Formula; Method; Remark; φBn [eV]
Pmmn Cu3Al(001) on P21/c Ba3P14(011); ML-r2SCAN+rVV10 with HSE06 band edges; this method failed a lab check; 0.85